# Properties predicted by machine learning for materials that may not exist (not simulated directly)

ML-r2SCAN run on Be2Nb2Ta [R3m] finished: formation energy from the elements = -0.09 eV atom⁻¹
ML-r2SCAN+U run on Mn3CuMgSe8 [R-3m] finished: formation energy from the elements = -0.66 eV atom⁻¹